Task: estimate the ML-r2SCAN + SOC result for F2 Mo1 O2 (space group Pmc21, orthorhombic).
Answer: conduction spin splitting 17.9 meV

Q: What does ML-r2SCAN + SOC give for Bi1 Br6 Mg1 Rb1 (space group P312, trigonal)?
A: The conduction spin splitting is 144.9 meV.

Task: estimate the ML-r2SCAN + SOC result for Ni1 O9 Tb4 (space group P2/c, monoclinic).
Answer: conduction spin splitting 0.0 meV

Q: What does ML-r2SCAN + SOC give for I2 Mo1 O12 Sc4 Sn2 (space group Cc, monoclinic)?
A: The conduction spin splitting is 0.6 meV.

Task: estimate the ML-r2SCAN + SOC result for I3 N2 P1 Sr6 (space group I4/mmm, tetragonal).
Answer: conduction spin splitting 0.0 meV

Task: estimate the ML-r2SCAN + SOC result for C13H13F3N2O2 (space group P-1, triclinic).
Answer: conduction spin splitting 0.0 meV

Task: estimate the ML-r2SCAN + SOC result for C14H20ClIrBr2S (space group P-1, triclinic).
Answer: conduction spin splitting 0.0 meV

Q: What does ML-r2SCAN + SOC give for Ca2 O8 Pd1 W2 (space group P-3m1, trigonal)?
A: The conduction spin splitting is 0.0 meV.

Q: What does ML-r2SCAN + SOC give for Cl1 Sb1 Sr4 Te2 (space group I4/mmm, tetragonal)?
A: The conduction spin splitting is 0.0 meV.

Q: What does ML-r2SCAN + SOC give for Ag3 Br2 Cl4 H3 (space group C2/c, monoclinic)?
A: The conduction spin splitting is 0.0 meV.

Task: estimate the ML-r2SCAN + SOC result for As3 Ba3 N7 (space group P2/c, monoclinic).
Answer: conduction spin splitting 0.0 meV

Task: estimate the ML-r2SCAN + SOC result for F3 N3 O9 P1 Rb3 (space group Cmc21, orthorhombic).
Answer: conduction spin splitting 0.0 meV

Q: What does ML-r2SCAN + SOC give for C22H10F6 (space group P21/c, monoclinic)?
A: The conduction spin splitting is 0.0 meV.

Q: What does ML-r2SCAN + SOC give for C10H10Cl2N2Sb (space group P-1, triclinic)?
A: The conduction spin splitting is 0.0 meV.

Q: What does ML-r2SCAN + SOC give for Br1 H4 K5 (space group C2/m, monoclinic)?
A: The conduction spin splitting is 0.0 meV.

Q: What does ML-r2SCAN + SOC give for Ba1 Ga1 Gd1 S4 (space group P21/m, monoclinic)?
A: The conduction spin splitting is 0.0 meV.